Machine-learning estimates, not calculations

ML-predicted r²SCAN+rVV10 gives the SrMg (100)/LaZn<sub>5</sub> (10-10) interface a work of separation W<sub>sep</sub> of 2.13 J m-2.
ML-predicted r²SCAN+rVV10 gives the TaN (10-10) (P-6m2)/trigonal La<sub>2</sub>O<sub>3</sub> (0001) interface (remark: this method failed a lab check: work of separation) a work of separation W<sub>sep</sub> of 1.28 J m-2.
ML-predicted r²SCAN+rVV10 predicts that P6/mmm ZrB2(0001) on Fd-3m ScNi2(111) has a work of separation W<sub>sep</sub> of 5.08 J m-2.
ML-predicted r²SCAN+rVV10 gives F-43m BeS(111)B on R-3m GaGeTe(0001) a work of separation W<sub>sep</sub> of 0.23 J m-2.
ML-predicted r²SCAN+rVV10 gives the TaMoN (001)/Pd<sub>16</sub>S<sub>7</sub> (110) interface a work of separation W<sub>sep</sub> of 2.11 J m-2.
ML-predicted r²SCAN+rVV10 gives Immm V3B4(112) on P63/mmc Ti(10-10) a work of separation W<sub>sep</sub> of 4.89 J m-2.
ML-predicted r²SCAN+rVV10 predicts that Cmcm HfTe5(021) on P-6m2 TaN(11-20) has a work of separation W<sub>sep</sub> of 1.8 J m-2.
ML-predicted r²SCAN+rVV10 gives the Bi<sub>2</sub>O<sub>2</sub>Te (103)/cubic CdSe (110) interface a work of separation W<sub>sep</sub> of 0.62 J m-2.
ML-predicted r²SCAN+rVV10 predicts that Cmce Ga(100) on Pnma ThS2(001) (remark: this method failed a lab check: work of separation) has a work of separation W<sub>sep</sub> of 0.99 J m-2.
ML-predicted r²SCAN+rVV10 predicts that the TaB<sub>2</sub> (0001)/K<sub>2</sub>Pt (111) interface (remark: this method failed a lab check: work of separation) has a work of separation W<sub>sep</sub> of 0.95 J m-2.
ML-predicted r²SCAN+rVV10 gives the rhombohedral Al<sub>2</sub>O<sub>3</sub> (0001)/AgInS<sub>2</sub> (110) interface a work of separation W<sub>sep</sub> of 0.96 J m-2.
ML-predicted r²SCAN+rVV10 predicts that R-3m SrCN2(01-12) on Fm-3m KCl(110) has a work of separation W<sub>sep</sub> of 0.41 J m-2.
ML-predicted r²SCAN+rVV10 predicts that the Ti<sub>2</sub>AlC (0001)/ZrSi (010) interface has a work of separation W<sub>sep</sub> of 4.31 J m-2.
ML-predicted r²SCAN+rVV10 gives Ni (001) deposited on Mo-terminated A15-type Mo<sub>3</sub>Si (001) (remark: this method has passed no lab check, and failed one on pairs that react) a work of separation W<sub>sep</sub> of 4.14 J m-2.
ML-predicted r²SCAN+rVV10 predicts that Pmn21 WTe2(001) on P63/mmc PtSb(10-11) has a work of separation W<sub>sep</sub> of 0.78 J m-2.
ML-predicted r²SCAN+rVV10 predicts that P-3m1 Ni2In3(0001) on Fdd2 Sr3As4(010) (remark: this method failed a lab check: work of separation) has a work of separation W<sub>sep</sub> of 1.17 J m-2.
ML-predicted r²SCAN+rVV10 gives the KCl (110)/AlInP<sub>2</sub> (001) [zincblende (100)] interface a work of separation W<sub>sep</sub> of 0.47 J m-2.
ML-predicted r²SCAN+rVV10 gives Pm-3m YPt3(110) on P63/mmc LaSeF(10-10) (remark: this method failed a lab check: work of separation) a work of separation W<sub>sep</sub> of 1.25 J m-2.
ML-predicted r²SCAN+rVV10 gives the NbIr (101)/ZrSiO<sub>4</sub> (110) interface (remark: this method failed a lab check: work of separation) a work of separation W<sub>sep</sub> of 1.78 J m-2.
ML-predicted r²SCAN+rVV10 gives the V (110)/Zr<sub>5</sub>Al<sub>3</sub>C (10-10) interface a work of separation W<sub>sep</sub> of 3.79 J m-2.
ML-predicted r²SCAN+rVV10 predicts that the InGaAs<sub>2</sub> (100) [zincblende (110)]/MgWO<sub>4</sub> (110) interface has a work of separation W<sub>sep</sub> of 0.4 J m-2.
ML-predicted r²SCAN+rVV10 predicts that the cubic TaN (100)/NaHF<sub>2</sub> (11-20) interface (remark: this method failed a lab check: work of separation) has a work of separation W<sub>sep</sub> of 0.63 J m-2.
ML-predicted r²SCAN+rVV10 gives Pnma SrNbO3(100) on P-4m2 InGaAs2(112) [zincblende (110)] (remark: this method failed a lab check: work of separation) a work of separation W<sub>sep</sub> of 1.4 J m-2.
ML-predicted r²SCAN+rVV10 gives the MgCu<sub>2</sub> (111)/Lu (10-10) interface a work of separation W<sub>sep</sub> of 3.15 J m-2.